ML-r2SCAN predicts that KSc3Ru2Sn in P4/nmm has an estimated energy gap of 0.00 eV.

ML-r2SCAN gives Sr2ZnAu6Y in C2/m an estimated energy gap of 0.00 eV.